At the ML-r²SCAN level, amorphous Si91Co9 oxynitride with 22% N (remark: a learned potential made the glass) shows a static dielectric constant of 5.15.
According to ML-r²SCAN, melt-quenched amorphous As38Sb12Se37Zr13 (remark: a learned potential made the glass) has a static dielectric constant of 19.8.
According to ML-r²SCAN, melt-quenched amorphous Si0.57Ti0.15Al0.14Ca0.14O1.79 (remark: a learned potential made the glass) has a static dielectric constant of 6.97.
According to ML-r²SCAN, melt-quenched amorphous Fe27Si56Te17 (remark: a learned potential made the glass) has a static dielectric constant of 17.6.